These calculated values have been blurred a little, so none is exact.

With approximate HSE06 with spin–orbit coupling, the valence-band offset (first layer minus the second layer) for the interface of MgSTe (Te fraction 0.375) with AlPSb (Sb fraction 0.5) on a (110) InP substrate is about -1.0 eV.
Here the valence-band offset (film minus the substrate) for Pnma sodium pentasulfide (011) covered by Pm-3m lanthanum aluminate (100) is given by approximate r2SCAN+rVV10 with HSE06 band edges as -0.2 eV.
The approximate HSE06 functional places the pairing energy (neutral pair from neutral constituents, positive = bound) for a lithium–arsenic defect pair (Li_Ga–As_N) in wurtzite GaN (P63mc, no. 186) (remark: As_N–Li_Ga can rearrange into a lower defect) at about 1.81 eV.
With approximate r2SCAN, the transition level ε(0/-) measured from the VBM for a germanium–carbon defect pair (Ge_Si–C_N) in beta-Si3N4 is about 1.84 eV.
If approximate r2SCAN+rVV10 with HSE06 band edges is used for PtTeSe on WSe2, the resulting conduction-band offset (top layer minus the bottom layer) is -1.03 eV.
For a system consisting of a magnesium–fluorine defect pair (Mg_Hf–F_O) in monoclinic HfO2 (remark: the host may rearrange around F_O–Mg_Hf(+1)), the approximate r2SCAN transition level ε(+/-) measured from the VBM is about 0.41 eV.
The approximate r2SCAN+rVV10 with HSE06 band edges prediction for the conduction-band offset (top layer minus the bottom layer) of a zirconium trisulfide/gallium selenide van der Waals heterostructure is about -1.34 eV.
If you need the transition level ε(0/2-) measured from the VBM for a gallium–gallium defect pair (Ga_Hf–Ga_Hf) in ordered Hf0.5Zr0.5O2 (Pc, no. 7, an ordered alloy) (remark: the host may rearrange around Ga_Hf–Ga_Hf(0)), approximate r2SCAN gives about 0.17 eV.
For a system consisting of Fm-3m calcium(111) grown on R-3m PdCoO2(01-12), the approximate r2SCAN+rVV10 separation work is about 2.7 J m-2.
Question: For interstitial H in hexagonal La2O3 (P-3m1), what is the metastable transition level ε(+/0) measured from the VBM in approximate HSE06? Answer: about 5.04 eV.
Note on Ga substituting for Ge or Si at the Si/Si0.75Ge0.25(001) interface (1.66×10¹⁴ per cm²) (remark: the alloy is an ordered stand-in): E_seg (from bulk Si) with approximate HSE06 is -0.16 eV.
Going by approximate r2SCAN, the segregation energy from bulk In0.25Ga0.75N for O in place of N at the interface of In0.25Ga0.75N on GaN(0001) (0.95×10¹⁴ per cm²) should be -0.02 eV.
The transition level ε(+/0) measured from the VBM for Al on Si's site next to interstitial H in alpha-quartz SiO2 (P3221), according to approximate HSE06, is about 0.48 eV.
System: a vacancy–boron defect pair (V_Al–B_Al) in wurtzite AlN (remark: B_Al–v_Al can rearrange into a lower defect; v_Al can rearrange into a lower defect); functional: approximate r2SCAN; pairing energy (B_Al[0] + V_Al[2-] → (B_Al-V_Al)[2-], positive = bound): 0.9 eV.
With approximate r2SCAN, the unrelaxed Wad for largely disordered Al3Y in contact with amorphous hafnium silicate, interfacial oxygen 4.5 nm⁻² (remark: a learned potential made the glass) is about 2.05 J m-2.
For the metastable transition level ε(+/0) measured from the VBM for a vacancy–sulfur defect pair (V_Si–S_O) in α-quartz SiO2, the approximate r2SCAN value is 1.66 eV.
According to approximate r2SCAN, the E(Si site, interior of Si) − E(main interface site) for lead substituted for germanium or silicon at the interface of Si0.75Ge0.25 grown on Si(110) (1.19×10¹⁴ per cm²) (remark: the alloy is an ordered stand-in) equals -0.03 eV.
